strontium telluride (Fm$\bar{3}$m), Li$_{\mathrm{i}}$; ML-r2SCAN+rVV10 with HSE06 band edges (remark: further charges may be stable); (+/0) CTL above the VBM 2.42 eV
P-3m1 HfS2(0001) on P3221 SiO2(10-10); ML-r2SCAN+rVV10 (remark: this method failed a lab check); work of separation 0.63 J m⁻²
tin monotelluride (P6$_{3}$/mmc), neutral Vac$_{\mathrm{Te}}$, Te-rich; ML-r²SCAN; E$_{f}$ 2.03 eV
LiCr(TeO$_{3}$)$_{2}$(110) (I$\bar{4}$2d); an ML model of the study of adsorption in HSE06+D4 (starting from r2SCAN's structures); OH adsorption energy (HSE06+D4) 0.76 eV
Ca2W2O7 (I41/a); ML-HSE06; predicted VBM–CBM gap 0.88 eV
Pnma Cr3C(011) on I-42d ZnGeP2(110); ML-r2SCAN+rVV10 (remark: this method failed a lab check); work of separation 3.30 J m⁻²
zinc (Fm$\bar{3}$m), isolated Ge impurity; ML-r²SCAN; heat of solution with respect to the pure elemental solute 0.67 eV
Ba$_{3}$V$_{2}$O$_{8}$(0001)/BaSnO$_{3}$(100) interface; ML-r2SCAN+rVV10 with HSE06 band edges; valence band step from BaSnO$_{3}$ to Ba$_{3}$V$_{2}$O$_{8}$ -0.80 eV
Sr2VSb3F24 (P1), Ge on Sb's site, in the growth that favours it most; ML-r2SCAN+rVV10 with HSE06 band edges (remark: further charges may be stable); formation energy for E$_{F}$ in the middle of the band gap 1.22 eV
Y2SbO5 (P21/m); ML-HSE06; predicted VBM–CBM gap 2.77 eV
non-crystalline Y$_{0.67}$Si$_{0.28}$Ta$_{0.05}$O$_{x}$; an ML model of a learned potential; density (d) 4.70 g cm⁻³
ML MoS$_{2}$/RuO$_{2}$(110) interface; ML-r2SCAN+rVV10 with HSE06 band edges (remark: this method failed a lab check); φ$_{Bn}$ 1.17 eV
Hf2Al3 (I4/mmm), (112) surface; ML-r2SCAN+rVV10; vacuum work function 4.11 eV
non-crystalline B-Ca-O-N (cation ratio B:Ca = 53:47, N/(N+O) = 0.44); ML-r2SCAN+rVV10 (remark: a learned potential made the glass); modulus of elasticity 67 GPa
potassium tantalum molybdenum oxide (K$_{3}$Ta$_{2}$MoO$_{9}$) (Immm); ML-r2SCAN+U; conduction-band effective mass 0.66 m₀
magnesium niobium indium antimonide (Mg$_{10}$NbIn$_{7}$Sb$_{14}$) (F$\bar{4}$3m), (311) surface plane; ML-r²SCAN; γ$_{surf}$ 0.49 J m⁻²